Machine-learning estimates, not calculations

With ML-estimated r²SCAN+rVV10, we obtain for the Pb(111) [Fm-3m]/TaN(10-10) [P-62m] interface a W_sep of 2.29 J/m².
With ML-estimated r²SCAN+rVV10, we obtain for the TiGa3(001) [I4/mmm]/Pb(100) [Fm-3m] interface a W_sep of 1.43 J/m².
With ML-estimated r²SCAN+rVV10, we obtain for the BaSiF6(11-20) [R-3m]/PbI2(0001) [P63mc] interface a W_sep of 0.18 J/m².
Calculations on Pnma Co2Si(001) on P6/mmm YB2(10-10) with ML-estimated r²SCAN+rVV10 yield a W_sep of 4.81 J/m².